Approximate values: calculated results with some random noise added.

When a complex of antisite Ga on the Zn sublattice and a W substitutional on In in InGaZnO₄ (P2/m, ordered alloy structure) is treated with approximate PBE0, the binding energy (positive if they attract) (Ga_Zn(+1) + W_In(+2) → Ga_Zn–W_In(+3)) is -0.60 eV.
Checked the approximate PBE0 binding energy (positive if they attract) (Mg_Zn(0) + N_O(-1) → Mg_Zn–N_O(-1)) for Mg on Zn's site next to N on O's site in wurtzite ZnO (P63mc) and got -0.55 eV.
Applied to a complex of a Ta substitutional on Sn and a missing O atom in rutile SnO₂, approximate r2SCAN gives the binding energy (positive if they attract) (Ta_Sn(+1) + v_O(+2) → Ta_Sn–v_O(+3)) as about -1.05 eV.
Going by approximate PBE0, the binding energy (positive if they attract) (Hf_In(+1) + F_i(-1) → Hf_In–F_i(0)) for Hf on In's site next to interstitial F in InGaZnO4 (P2/m, an ordered alloy) (remark: Hf_In–F_i can rearrange into a lower defect; F_i can rearrange into a lower defect) should be 0.20 eV.
The table lists the approximate PBE0 binding energy (positive if they attract) (Mg_Zr(0) + Nb_Zr(+1) → Mg_Zr–Nb_Zr(+1)) for a complex of a Mg substitutional on Zr and a Nb substitutional on Zr in monoclinic ZrO₂ (remark: the host may rearrange around Mg_Zr–Nb_Zr(+1)) as 0.02 eV.
Estimated binding energy (positive if they attract) (Li_Zn(0) + Li_Zn(+1) → Li_Zn–Li_Zn(+1)) for Li on Zn's site next to Li on Zn's site in InGaZnO4 (P2/m, an ordered alloy) (remark: the host may rearrange around Li_Zn–Li_Zn(+1); a lower state of Li_Zn–Li_Zn(+1) may be missing) (approximate HSE06): about 0.5 eV.
As for a complex of a N substitutional on O and a Ti substitutional on Hf in HfO₂ (Pca2₁) (remark: some electrons of N_O–Ti_Hf(-6) may be the host's own; N_O–Ti_Hf(-6) may not be converged), the binding energy (positive if they attract) (N_O(-1) + Ti_Hf(-2) + 3 e⁻ → N_O–Ti_Hf(-6)) with approximate HSE06 comes out at -0.67 eV.
We report the approximate HSE06 binding energy (positive if they attract) (Ga_Ge(0) + Si_Ge(0) → Ga_Ge–Si_Ge(0)) for a complex of a Ga substitutional on Ge and a Si substitutional on Ge in rutile GeO₂ as 0.33 eV.
Estimated binding energy (positive if they attract) (Fermi level at the conduction band's bottom) for a complex of a Sn substitutional on Hf and Cu at an interstitial site in m-HfO₂ (remark: some electrons of Sn_Hf–Cu_i(-3) may be the host's own; the host may rearrange around Sn_Hf–Cu_i(-3)) (approximate HSE06): about 0.33 eV.
If approximate HSE06 is used for a complex of a Cl substitutional on C and a P substitutional on Si in 4H-SiC, the resulting binding energy (positive if they attract) (Cl_C(+2) + P_Si(+1) → Cl_C–P_Si(+3)) is about -0.6 eV.
Method: approximate HSE06; property: binding energy (positive if they attract) (Al_Si(-1) + Al_Si(-1) → Al_Si–Al_Si(-2)); structure: a complex of an Al substitutional on Si and an Al substitutional on Si in β-Si₃N₄; value: about -0.6 eV.
Checked the approximate r2SCAN binding energy (positive if they attract) (Mg_Hf(0) + N_O(+3) → Mg_Hf–N_O(+3)) for a complex of a Mg substitutional on Hf and a N substitutional on O in monoclinic HfO₂ (remark: Mg_Hf–N_O(+3) has rearranged away from the named sites; the host may rearrange around N_O(+3)) and got 3.4 eV.
Approximate HSE06 binding energy (positive if they attract) (Fermi level at the host's own trapped hole's level) for F on O's site next to Ti on Ga's site in β-Ga2O3 (C2/m): -0.58 eV.
Turning to Zn on Al's site next to a vacancy of N in wurtzite AlN (P63mc), the approximate r2SCAN binding energy (positive if they attract) (Zn_Al(-1) + v_N(+1) → Zn_Al–v_N(0)) amounts to about 1.91 eV.
